Machine-learning estimates for possibly hypothetical materials.

We ran ML-r2SCAN+rVV10 on Mg3WN4 (space group Pmc2_1) and found that its ΔEf is -1.12 eV per atom.
When KBaAuTe (space group P4/nmm) is calculated with ML-r²SCAN, the ΔEf is -1.19 eV per atom.
When Nb24Fe3SiW9 (space group I4mm) is calculated with ML-r²SCAN, the ΔEf is -0.04 eV per atom.
We ran ML-r²SCAN on URh4B4 (space group I41/acd) and found that its ΔEf is -0.57 eV per atom.
We ran ML-r²SCAN on Y4W5Zn (space group P4/mmm) and found that its ΔEf is 0.14 eV per atom.
When Sc5As2 (space group I4/mmm) is calculated with ML-r²SCAN, the ΔEf is -0.90 eV per atom.
We ran ML-HSE06 on Hg4BeS5 (space group I-4) and found that its ΔEf is -0.41 eV per atom.
When Ta6VMoSe19 (space group P2_1/m) is calculated with ML-r2SCAN+rVV10, the ΔEf is -0.83 eV per atom.
We ran ML-r²SCAN on MnRb9Sb2 (space group P4/mmm) and found that its ΔEf is -0.25 eV per atom.
When SrAuAl4Ge2 (space group P4/mmm) is calculated with ML-r²SCAN, the ΔEf is -0.46 eV per atom.
When Y4PtAl3 (space group Pmm2) is calculated with ML-r²SCAN, the ΔEf is -0.69 eV per atom.
We ran ML-r²SCAN on Rh5AlB4 (space group Pmmm) and found that its ΔEf is -0.45 eV per atom.
We ran ML-r²SCAN on Ca16Al2Ga2CoPd (space group P4/mmm) and found that its ΔEf is -0.18 eV per atom.
We ran ML-r²SCAN on U4Ir7Ge6 (space group C2) and found that its ΔEf is -0.67 eV per atom.
We ran ML-r2SCAN+rVV10 on C5H9BrAs6O2 (space group P2_1) and found that its ΔEf is -0.20 eV per atom.
We ran ML-r²SCAN on K3SeF7 (space group P4/mbm) and found that its ΔEf is -2.46 eV per atom.